{"compound": "Ce1 I6 In1", "space_group": "C2/m, no. 12", "method": "ML-r2SCAN+U+rVV10", "average electron effective mass [m_e]": 2.22}
{"compound": "CoCuMg2", "space_group": "Fm-3m", "system": "neutral Co vacancy, Co-rich", "method": "ML-r²SCAN", "defect formation energy [eV]": 0.27}
{"compound": "Ca3 Hg6 La6 Na1 Zn25", "space_group": "P3m1, no. 156", "method": "ML-r2SCAN+rVV10", "predicted energy gap [eV]": 0.00}
{"compound": "Sr5Al9B2Pt10", "space_group": "P6/mmm", "method": "ML-LDA", "bulk modulus B_0 [GPa]": 118}
{"compound": "InGaAs (37.5% In)/AlGaAs (62.5% Al) grown on GaAs(001)", "method": "ML-HSE06+SOC", "remark": "this method failed a lab check", "VBO (In0.375Ga0.625As − Al0.625Ga0.375As) [eV]": 0.50}
{"compound": "Ag4 As6 S15 Te2", "space_group": "Pnma, no. 62", "method": "ML-r²SCAN", "bulk modulus B_0 [GPa]": 19.9}
{"compound": "Ag(111)–wolframite-type InTaO4(−111) interface", "method": "ML-r2SCAN+rVV10 with HSE06 band edges", "electron barrier height [eV]": 2.15}
{"compound": "Li(110)–rutile-type ZnF2(110) interface", "method": "ML-r2SCAN+rVV10 with HSE06 band edges", "electron barrier height [eV]": 0.47}
{"compound": "SrZr0.75Sn0.25O3/K0.5Ag0.5TaO3 grown on BiScO3(001)", "method": "an ML model of a dielectric-dependent hybrid+SOC", "remark": "this method failed a lab check", "VBO (SrZr0.75Sn0.25O3 − K0.5Ag0.5TaO3) [eV]": -0.73}
{"compound": "amorphous Be0.9Er0.1O1.05 on monolayer MoSe2", "method": "ML-r2SCAN with hybrid band edges", "remark": "a learned potential made the glass; this method failed a lab check; 4f levels left out", "conduction band offset (Be0.9Er0.1O1.05 minus MoSe2) [eV]": 3.32}
{"compound": "NaSnF5", "space_group": "C2/c", "system": "(110) surface", "method": "ML-r²SCAN", "surface energy per unit area [J m⁻²]": 0.25}
{"compound": "Ba2 Hf1 O6 Pt1", "space_group": "Fm-3m, no. 225", "method": "ML-r2SCAN+rVV10", "average electron effective mass [m_e]": 0.45}
{"compound": "Cr1 Hf1 Se6 Ta2", "space_group": "Amm2, no. 38", "method": "ML-r²SCAN", "ΔH_f [eV/atom]": -1.04}
{"compound": "Na2 Ni1 Rh2 S6", "space_group": "C2/m, no. 12", "method": "ML-HSE06", "predicted energy gap [eV]": 1.39}
{"compound": "Cu3Al(001) deposited on Au(100), lattice match 3", "method": "ML-r2SCAN+rVV10", "remark": "this method failed a lab check", "interface separation energy [J m⁻²]": 2.84}
{"compound": "Cr1 O8 V1 W2", "space_group": "C2/m, no. 12", "system": "(001) facet, from the bulk band edges", "method": "ML-HSE06", "IP [eV]": 4.64}
{"compound": "C3 Zn3 Zr1", "space_group": "P6_3/mmc, no. 194", "method": "ML-PBEsol", "shear modulus [GPa]": 95}
{"compound": "MnRu/amorphous Al2O3 interface", "method": "ML-r²SCAN", "remark": "a learned potential made the glass; this method failed a lab check", "EWF [eV]": 4.43}
{"compound": "Ge3 Hf13 N16", "space_group": "P3m1, no. 156", "system": "neutral Va(N) defect, under nitrogen-rich conditions", "method": "ML-r²SCAN", "defect formation energy [eV]": 1.84}
{"compound": "Ca1 Ge1 O5 Sn1", "space_group": "P-1, no. 2", "system": "(001) facet, from the bulk band edges", "method": "ML-r²SCAN", "IP [eV]": 7.61}
{"compound": "Ca0.5Pb0.5SnO3/LaScO3 grown on Ba0.5Sr0.5ZrO3(001)", "method": "an ML model of a dielectric-dependent hybrid+SOC", "remark": "this method failed a lab check", "VBO (Ca0.5Pb0.5SnO3 − LaScO3) [eV]": 0.57}
{"compound": "BaMg2P2(0001)/GeC2N4(110) (Pn-3m) heterointerface, lattice match 3", "method": "ML-r2SCAN+rVV10 with HSE06 band edges", "VBO (BaMg2P2 − GeC2N4) [eV]": 2.21}
{"compound": "Ca2 Cr1 O6 Zn1", "space_group": "I4/mmm, no. 139", "method": "ML-r²SCAN", "static dielectric constant ε_0": 56.1}
{"compound": "La2PdAs2", "space_group": "P63/mmc", "method": "ML-r2SCAN+rVV10", "shear modulus [GPa]": 40.9}
{"compound": "BaDyCuSe3", "space_group": "Cmcm", "system": "(021) surface", "method": "ML-r2SCAN+rVV10", "surface energy per unit area [J m⁻²]": 0.67}
{"compound": "Sc2WO6", "space_group": "P42/mnm", "system": "(110) surface", "method": "ML-r²SCAN", "surface energy per unit area [J m⁻²]": 0.94}
{"compound": "Ge10 Ta11", "space_group": "I4/mmm, no. 139", "system": "(103) facet", "method": "ML-r²SCAN", "E_vac − E_F [eV]": 4.30}
{"compound": "1L SnS/NbSe2", "method": "ML-r2SCAN+rVV10", "unrelaxed work of separation W_sep [J m⁻²]": 0.40}
{"compound": "Al(001) on LaAlO3(10−14) (rhombohedral perovskite structure)", "method": "ML-r2SCAN+rVV10 with HSE06 band edges", "electron barrier height [eV]": 1.03}
{"compound": "Sr6Zn3Pd8Rh", "space_group": "P-3m1", "system": "(11-20) surface", "method": "ML-r2SCAN+rVV10", "E_vac − E_F [eV]": 2.98}
{"compound": "Ce2 Ge3 S12 Sc4", "space_group": "P2_12_12_1, no. 19", "system": "(001) facet", "method": "ML-r²SCAN", "IP [eV]": 5.15}
{"compound": "amorphous As33Sb46Se21", "method": "ML-r2SCAN+rVV10", "remark": "a learned potential made the glass", "formation energy relative to the pure elements [eV/atom]": 0.04}